Er(OH)Se [P2₁/m] by ML-hybrid DFT (HSE06) (remark: 4f levels left out) => predicted band gap with spin-orbit coupling 3.1 eV
Dy₇Ni₂Te₂ [P4mm] by ML-DFT (r2SCAN) (remark: 4f levels left out) => predicted band gap with spin-orbit coupling 0.0 eV
PrRhO3 [Pnma] by ML-GW (G₀W₀@r2SCAN) (remark: 4f levels left out) => predicted band gap with spin-orbit coupling 1.6 eV
Pd8Be4CdCu3S16 [I-4m2] by ML-r2SCANh => predicted band gap with spin-orbit coupling 0.4 eV
K₄In₂O₃(O₂)₂ [P-1] by ML-hybrid DFT (HSE06) => predicted band gap with spin-orbit coupling 3.5 eV
Ca2TaPt3Ge4 [P-4m2] by ML-DFT (r2SCAN) => predicted band gap with spin-orbit coupling 0.0 eV
C₁₈H₁₈P₂O [P-1] by ML-hybrid DFT (HSE06) => predicted band gap with spin-orbit coupling 4.5 eV
Ni₃Pd₂B₂ [C2/m] by ML-DFT (r2SCAN) => predicted band gap with spin-orbit coupling 0.0 eV